Rough figures, taken from calculations and perturbed at random

## bixbyite In2O3, nearest-neighbour pair of the In vacancy and a single Zr atom replacing In
approximate HSE06 results
remark: the host may rearrange around Zr_In–v_In(+1)
+1/-2 charge-state transition energy above the VBM: 2.12 eV

## HfZrO4 (Pc), Mg on Hf's site next to Sr on Hf's site, an ordered alloy
approximate HSE06 results
remark: the host may rearrange around Mg_Hf–Sr_Hf(-2)
E(-2/-4) − E_VBM: 1.41 eV

## HfO2 (Pca21), interstitial H in the first coordination shell of a single F atom replacing O
approximate HSE06 results
position of the +2/0 level above the VBM: 3.61 eV

## monoclinic ZrO2 (P21/c), C on O's site next to Hf on Zr's site
approximate HSE06 results
transition level above valence band (+4/+3): 2.75 eV

## α-quartz GeO2 (P3121), single O vacancy immediately neighbouring an empty O lattice site
approximate HSE06 results
remark: at or just beyond a band edge in HSE06
ε(-1/-2) referenced to the valence band edge: 5.45 eV

## h-BN (P63/mmc), vacant N site
approximate HSE06 results
0/-1 ionization level above the VBM: 4.17 eV

## corundum (Al2O3), single Y atom replacing Al with one Y atom in place of a host Al atom as its nearest neighbour
approximate HSE06 results
ε(+2/+1) − E_V: 0.84 eV

## β-Si3N4, one C atom in place of a host Si atom directly beside a single C atom replacing Si
approximate HSE06 results
remark: C_Si–C_Si(-4) may not be converged
location of ε(-2/-4) above the valence band edge: 4.51 eV

## w-AlN, C replacing a N atom
approximate HSE06 results
transition level for 0/-1 relative to the VBM: 1.79 eV

## C (Fd-3m), nearest-neighbor pair of Mg in place of one C atom and B in place of one C atom
approximate HSE06 results
transition level above valence band (-1/-2): 4.55 eV

## HfSiO4 (I41/amd), titanium on the hafnium site next to a vacancy on the oxygen site
approximate HSE06 results
remark: some electrons of Ti_Hf–v_O(-3) may be the host's own
E(-2/-3) − E_VBM: 6.77 eV

## zinc-blende InP (F-43m), substitutional Ga on the P sublattice
approximate HSE06 results
ε(0/-1) above the valence band maximum: 1.12 eV

## wurtzite GaN, In on Ga's site next to a vacancy of N
approximate HSE06 results
remark: at or just beyond a band edge in HSE06
ε(0/-1) above the valence band maximum: 3.27 eV

## diamond-cubic Ge (Fd-3m), Bi in place of one Ge atom next to C at a Ge site
approximate HSE06 results
0/-1 level, VBM-referenced: 0.43 eV

## c-Si, substitutional Au on the Si site directly beside Al at a site normally held by Si
approximate HSE06 results
ε(-1/-2) above the valence band maximum: 0.92 eV

## zinc-blende GaP, Mg occupying one Ga site adjacent to the P vacancy
approximate HSE06 results
transition level above valence band (-2/-3): 1.95 eV

## zinc-blende GaAs, As on Ga's site next to Cu on Ga's site
approximate HSE06 results
0/-1 level, VBM-referenced: 0.83 eV

## rock-salt MgO, B on the Mg sublattice directly beside the Li-on-Mg substitution
approximate HSE06 results
position of the 0/-1 level above the VBM: 6.55 eV

## alpha-quartz SiO2 (P3221), C at a site normally held by O and a vacancy on the O sublattice side by side
approximate HSE06 results
remark: C_O–v_O(-1) has rearranged away from the named sites; C_O–v_O(-2) has rearranged away from the named sites
ε(-1/-2) above the valence band maximum: 6.59 eV

## rutile SnO2 (P42/mnm), first-neighbour pair formed by a single O vacancy and Sb at a site normally held by Sn
approximate HSE06 results
transition level above valence band (+3/+1): 0.79 eV